{"formula": "tetragonal Mn3Co13Si2Ge6", "sg": "No. 139", "xc": "ML-r2SCAN meta-GGA", "intrinsic resistivity at 300 K [μΩ·cm]": 19.2}
{"formula": "rhombohedral Y4Rh3Si", "sg": "No. 160", "xc": "ML-r2SCAN+rVV10", "predicted band gap Eg [eV]": 0.00}
{"formula": "CaAl4O7 (110)/SrUO4 (01-12) interface", "xc": "ML-r2SCAN+rVV10 with HSE06 band edges", "barrier height for holes going from CaAl4O7 to SrUO4 [eV]": 0.08}
{"formula": "tetragonal LiMnTe2", "sg": "No. 141", "xc": "ML-r2SCAN meta-GGA", "free-carrier plasma frequency [eV]": 3.10}
{"formula": "orthorhombic CeTi2Si6", "sg": "No. 21", "case": "(310)-oriented surface", "xc": "ML-r2SCAN meta-GGA", "workfunction [eV]": 3.94}
{"formula": "junction between ZnO and Ga0.3125Al0.6875N, coherently strained to (0001)-oriented GaN", "xc": "ML-HSE06 + SOC", "remark": "this method failed a lab check", "barrier height for holes going from ZnO to Al0.6875Ga0.3125N [eV]": 0.50}
{"formula": "Pnma Sb2Se3(100) on P42/mnm SnO2(110), fit 2", "xc": "ML-r2SCAN+rVV10 with HSE06 band edges", "barrier height for holes going from Sb2Se3 to SnO2 [eV]": 2.57}
{"formula": "Mo2Rh5", "sg": "Cmmm", "case": "(171) surface", "xc": "ML-r2SCAN meta-GGA", "workfunction [eV]": 4.85}
{"formula": "interface between Zr and ZnTe (001)", "xc": "ML-r2SCAN meta-GGA", "energy per unit interface area [J/m^2]": -0.31}
{"formula": "triclinic Na2ZnIn2Te4S", "sg": "No. 2", "xc": "ML-GW (G₀W₀@r2SCAN)", "predicted band gap Eg [eV]": 2.56}
{"formula": "monolayer ZrS2 on As(0001)", "xc": "ML-r2SCAN+rVV10 with HSE06 band edges", "remark": "this method failed a lab check", "n-type barrier height [eV]": 0.26}
{"formula": "Tl3PmSe3", "sg": "P21/m", "xc": "ML-r2SCAN and r2SCAN+rVV10", "optical permittivity ε_opt": 8.4}
{"formula": "interface between ZrRu and InAlAs2 (001)", "xc": "ML-r2SCAN meta-GGA", "energy per unit interface area [J/m^2]": 0.60}
{"formula": "triclinic Mg8Cu2SiAgGe2Te14", "sg": "No. 2", "xc": "ML-r2SCAN+rVV10", "remark": "without LO-TO splitting", "highest Γ-point phonon frequency [1/cm]": 317}
{"formula": "Mo2N (101)/Te2O5 (001) Schottky contact", "xc": "ML-r2SCAN+rVV10 with HSE06 band edges", "remark": "this method failed a lab check", "n-type barrier height [eV]": 0.73}
{"formula": "orthorhombic La2Zr2ZnFe2Rh", "sg": "No. 71", "case": "(013)-oriented surface", "xc": "ML-r2SCAN meta-GGA", "workfunction [eV]": 3.08}